Crystal; Space group; Case; Method; Work function φ [eV]
Zr2Ti3Si4; P21/c; (112) surface; ML-r2SCAN; 3.89
hexagonal CaPa2SbAs3Rh6 (11-22) surface; P-6m2; -; ML-r2SCAN; 3.89
hexagonal Zr6FeBi2 (10-10) surface; P-62m; -; ML-r2SCAN; 3.74
SmTi2Os3; P4/mmm; (110) surface; ML-r2SCAN; 4.05
Zr4TeGe4; P21/c; (001) surface; ML-r2SCAN; 4.25
NbV2As3; P-6m2; (0001) surface; ML-r2SCAN; 4.92
cubic GaSrSc2 (110) surface; F-43m; -; ML-r2SCAN; 2.87
monoclinic NiPdP4 (100) surface; P2/m; -; ML-r2SCAN; 5.21